{"formula": "antifluorite dicalcium silicide", "xc": "ML-r2SCAN", "mean vibrational frequency [cm-1]": 175}